Rough figures, taken from calculations and perturbed at random

Within approximate HSE06, Si on Al's site next to a vacancy of Al in θ-Al2O3 [C2/m] (remark: the host may rearrange around Si_Al–v_Al(+2); the host may rearrange around v_Al(+1)) is found to have a binding energy for (Si$_\text{Al}$-V$_\text{Al}$)$^{2+}$ from Si$_\text{Al}^{+}$ + V$_\text{Al}^{+}$ (positive means attraction) of -1.09 eV.
As on Si's site next to a vacancy of Si in zinc-blende SiGe [F-43m] (an ordered alloy) was studied in approximate HSE06 (remark: As_Si–v_Si(+1) can rearrange into a lower defect), where its binding energy for (As$_\text{Si}$-V$_\text{Si}$)$^{+}$ from As$_\text{Si}^{+}$ + V$_\text{Si}^{0}$ (positive means attraction) equals -0.13 eV.
Within approximate HSE06, the (La$_\text{Zr}$–H$_\text{i}$) defect complex in Hf1 O4 Zr1 [No. 7] (ordered alloy) is found to have a donor level (+/0) above E$_v$ of 0.61 eV.
C on Si's site next to interstitial N in diamond cubic Si [Fd-3m] was studied in approximate HSE06, where its binding energy for p-type limit, E$_F$ = E$_v$ (positive means attraction) equals 0.81 eV.
The (F$_\text{O}$–N$_\text{i}$) defect complex in monoclinic HfO$_2$ [No. 14] was studied in approximate HSE06 (remark: F_O–N_i can rearrange into a lower defect), where its transition level (2+/0) above E$_v$ equals 2.15 eV.
Within approximate HSE06, N on O's site next to interstitial H in rutile GeO2 [P42/mnm] is found to have a donor level (+/0) below E$_c$ of 2.69 eV.
Within approximate HSE06, the (F$_\text{O}$–F$_\text{O}$) defect complex in Hf1 O4 Si1 [No. 141] (remark: F_O–F_O(0) has rearranged away from the named sites; the host may rearrange around F_O–F_O(0)) is found to have a transition level (2+/0) above E$_v$ of 4.54 eV.
Within approximate HSE06, the (C$_\text{B}$–C$_\text{B}$) defect complex in hexagonal BN is found to have a donor level (+/0) above E$_v$ of 3.61 eV.